According to ML-HSE06 with spin–orbit coupling, Si0.375Ge0.625/Si0.03125Ge0.96875 on Ge(110) (remark: this method failed a lab check) has a valence band offset (Si$_{0.375}$Ge$_{0.625}$ relative to Si$_{0.03125}$Ge$_{0.96875}$) of -0.22 eV.
At the ML-DFT-r2SCAN level, the (011) surface of Rb2BeO2 [P21/c] shows an ionization potential of 2.58 eV.